1. barium aluminum osmium oxide (Ba$_{2}$AlOsO$_{6}$) in Fm-3m: ML-r2SCAN m$_{h}$ 2.0 m₀
2. lithium zirconium tin sulfide (Li$_{2}$ZrSnS$_{4}$) in Ibam: ML-r2SCAN m$_{h}$ 0.30 m₀
3. barium bismuth copper telluride (BaBiCuTe$_{3}$) in Cm: ML-r²SCAN+rVV10 m$_{h}$ 0.8 m₀
4. benitoite-type BaSi$_{4}$O$_{9}$: ML-r²SCAN, averaged at 300 K, over all directions average hole effective mass 2.5 m₀
5. AgMoN(P$_{2}$N$_{7}$) in P2$_{1}$2$_{1}$2$_{1}$: ML-r²SCAN+U m$_{h}$ 6 m₀
6. francium thallium iron iodide (FrTlFeI$_{4}$) in I4mm: ML-r²SCAN+rVV10 m$_{h}$ 2.4 m₀
7. lithium strontium yttrium fluoride (LiSrYF$_{6}$) in P-31c: ML-r²SCAN+rVV10 m$_{h}$ 14 m₀
8. strontium iron zirconium oxide (Sr$_{3}$Fe$_{2}$ZrO$_{8}$) in P1: ML-r²SCAN+U m$_{h}$ 2.1 m₀
9. C$_{6}$H$_{12}$N$_{2}$O$_{3}$ in P4/nmm: ML-r²SCAN+rVV10 m$_{h}$ 5 m₀
10. ThI3Br in C2/m: ML-r²SCAN+rVV10 m$_{h}$ 1.4 m₀
11. TlAu(BrO$_{3}$)$_{4}$ in P1: ML-r2SCAN m$_{h}$ 10 m₀
12. La$_{3}$YU$_{3}$V$_{4}$CrO$_{28}$ in P-1: ML-r²SCAN+U m$_{h}$ 10 m₀
13. strontium hafnium platinum oxide (Sr$_{9}$Hf$_{5}$Pt$_{3}$O$_{25}$) in P2/c: ML-r2SCAN m$_{h}$ 4 m₀
14. Y2ScAsO6 in Cmc21: ML-r²SCAN+U m$_{h}$ 3 m₀
15. C$_{6}$H$_{8}$BaO$_{10}$S$_{2}$ in P-1: ML-r²SCAN+rVV10 m$_{h}$ 11 m₀
16. Cs$_{2}$SrCa$_{2}$C$_{4}$O$_{12}$ in R-3: ML-r2SCAN m$_{h}$ 8 m₀